Calculated results with some random noise added

silicon, C_Si-Co_i complex by approximate HSE06 → Fermi-level-dependent binding energy at the valence band's top -0.13 eV